Values estimated by a neural network:

Calculations on the (1 1 0) surface of MgFe2Zr2S8 (magnesium iron zirconium sulfide) in #44 with ML-r2SCAN meta-GGA yield an ionization potential of 6.2 eV.

With ML-r²SCAN+rVV10, we obtain for the (1 -1 1) surface of WCuNO6 in #2 an ionization potential of 6.8 eV.